{"compound": "Sr2MgBr6", "space_group": "P-3m1", "system": "(0001) surface, from the bulk band edges", "method": "ML-r2SCAN meta-GGA", "ionization energy [eV]": 7.46}
{"compound": "TiCs15Se8S16", "space_group": "P41212", "system": "(101) facet, from the bulk band edges", "method": "ML-r2SCAN+rVV10", "ionization energy [eV]": 3.85}
{"compound": "EuSiAs2", "space_group": "I-42d", "system": "(101) surface, from the bulk band edges", "method": "ML-HSE06 hybrid DFT", "ionization energy [eV]": 3.37}
{"compound": "SrSi4O9", "space_group": "P-6c2", "system": "(0001) facet, from the bulk band edges", "method": "ML-HSE06 hybrid DFT", "ionization energy [eV]": 5.79}
{"compound": "UBa2O2N2", "space_group": "I4/mmm", "system": "(100) facet, from the bulk band edges", "method": "ML-r2SCAN meta-GGA", "ionization energy [eV]": 2.43}
{"compound": "PtCoF6", "space_group": "R-3", "system": "(01-12) facet, from the bulk band edges", "method": "ML-HSE06 hybrid DFT", "ionization energy [eV]": 9.30}
{"compound": "V2CrNa3Se6", "space_group": "C2/m", "system": "(100) facet, from the bulk band edges", "method": "ML-HSE06 hybrid DFT", "ionization energy [eV]": 5.03}
{"compound": "AlFeO3", "space_group": "R-3", "system": "(01-12) facet, from the bulk band edges", "method": "ML-r2SCAN+U", "ionization energy [eV]": 6.49}
{"compound": "GaTiTaO6", "space_group": "P42nm", "system": "(101) surface, from the bulk band edges", "method": "ML-r2SCAN meta-GGA", "ionization energy [eV]": 7.24}
{"compound": "Ag2SeS3", "space_group": "P1", "system": "(-122) surface, from the bulk band edges", "method": "ML-r2SCAN meta-GGA", "ionization energy [eV]": 5.52}
{"compound": "Ba3GeS5", "space_group": "I4/mcm", "system": "(321) facet, from the bulk band edges", "method": "ML-HSE06 hybrid DFT", "ionization energy [eV]": 4.70}
{"compound": "double perovskite TaLa2LiO6", "system": "(10-1) facet, from the bulk band edges", "method": "ML-r2SCAN meta-GGA", "ionization energy [eV]": 6.28}
{"compound": "Cd3Zn2Mg3Ca2O10", "space_group": "P21/m", "system": "(201) facet, from the bulk band edges", "method": "ML-HSE06 hybrid DFT", "ionization energy [eV]": 5.49}
{"compound": "RuBi23O37", "space_group": "P1", "system": "(101) facet, from the bulk band edges", "method": "ML-HSE06 hybrid DFT", "ionization energy [eV]": 5.52}
{"compound": "Al7ScY8O24", "space_group": "P-1", "system": "(010) facet, from the bulk band edges", "method": "ML-HSE06 hybrid DFT", "ionization energy [eV]": 7.16}
{"compound": "BAs", "space_group": "P63mc", "system": "(11-20) surface, from the bulk band edges", "method": "ML-r2SCAN meta-GGA", "ionization energy [eV]": 4.74}